These calculated values have been blurred a little, so none is exact.

Approximate HSE06 + spin-orbit coupling predicts the valence band discontinuity ΔE_v (positive if higher in GaAs) for GaAs/Al0.625Ga0.375As0.4375P0.5625 grown on GaAs(001) to be 0.55 eV.
The valence band discontinuity ΔE_v (positive if higher in In0.5625Al0.4375As) for Al0.4375In0.5625As/Ga0.3125In0.6875P grown on In0.6875Ga0.3125P(001), according to approximate HSE06 + spin-orbit coupling, is about 0.43 eV.
Density functional theory with approximate HSE06 + spin-orbit coupling puts the valence band discontinuity ΔE_v (positive if higher in In0.5625Al0.4375P) for Al0.4375In0.5625P/Cd0.5Zn0.5S grown on Ge(110) at 0.99 eV.
In approximate dielectric-dependent hybrid + spin-orbit coupling, the valence band discontinuity ΔE_v (positive if higher in BiScO3) associated with BiScO3/PbTiO3 grown on PbTiO3(001) is about 0.1 eV.
The approximate HSE06 + spin-orbit coupling number for the valence band discontinuity ΔE_v (positive if higher in In0.1875Al0.8125As0.6875P0.3125) of In0.1875Al0.8125As0.6875P0.3125/GaAs grown on GaAs(001) is -0.69 eV.
The approximate HSE06 + spin-orbit coupling value of the valence band discontinuity ΔE_v (positive if higher in AlAs) for AlAs/Al0.5625Ga0.4375As0.6875P0.3125 grown on GaAs(001) is about 0.1 eV.
